Estimates, from a fitted model

ML-estimated thermal conductivity [W/(m K)]:
Hg₀.₂₄Mg₀.₇₆Se (F4̄3m, no. 216) = 1.90
LaPS₄ = 1.62
Al₂S₅Si = 3.05
CdCuP = 2.61
Zn₀.₃₅Be₀.₆₅Se = 10.4
LiIn₀.₇₈Lu₀.₂₂F₄ = 2.32
AlZn2Ge2Sb5 = 5.0
Sr₂Rh₀.₂₅Ir₀.₇₅TaO₆ = 3.10
CoPO₃ = 4.10
KBiTe₂ = 0.78
CoSbPd = 17.6
Bi₂Br₃Cs₃I₆ = 0.201
Cd₂BaCuO₄ (Fm3̄m, no. 225) = 2.44
CdTa₃Te₆ = 1.30
Pb₂ZnTeO₆ = 1.56
InPSe₂O = 1.57
Sr₃Ta₂ZnO₉ = 2.32
HgSbO = 2.10
Al3Sc0.54Y0.46 = 65
LaLuSi₃O₉ = 2.83
Rb2Mg5Sb4 (Cmcm) = 2.33
Re₀.₆₄Mo₀.₃₆ = 21.5
C3SeS4Cl5 = 1.46
K3Sn6Br18C = 0.373